Machine-learning estimates, not calculations

Y2O3 in Ia-3, Cu migration by the interstitial mechanism, bixbyite, charge +2 by ML-predicted r²SCAN → migration barrier 0.83 eV